A fitted model's guesses:

We ran ML-DFT (r2SCAN) on TaV4B6 in Cmmm and found that its plasma frequency is 4.14 eV.
When a film of Li on AlSb(001) is calculated with ML-DFT (r2SCAN), the interface energy is -2.12 J/m².
We ran ML-DFT (r2SCAN) on La3Co2In7 in P2/m and found that its plasma frequency is 2.25 eV.
When amorphous 52.4Al2O3–28.6P2O5–9.5Na2O–9.5SiO2 (mol%) is calculated with ML-DFT (r2SCAN) (remark: a learned potential made the glass), the static dielectric constant is 5.86.
When the BaTiO3/SrTi0.5Hf0.5O3 interface, (001) orientation, at the in-plane lattice constant of PbTiO3 is calculated with an ML model of a dielectric-dependent hybrid + SOC (remark: this method failed a lab check), the electron barrier from the first layer into the second is 0.97 eV.
When Pm-3m HoHg(110) on P-3m1 Ba5Ta4O15(0001) is calculated with ML-r2SCAN+rVV10 (remark: this method failed a lab check), the work of separation is 1.53 J/m².
We ran ML-DFT (r2SCAN) on the (01-12) surface of BaAl2Sb2Se7 in R32 (from the bulk band edges) and found that its ionization energy is 5.85 eV.
We ran ML-DFT (r2SCAN) on a-Si0.58Al0.42O1.258N0.355 (remark: a learned potential made the glass) and found that its formation energy is -2.51 eV/atom.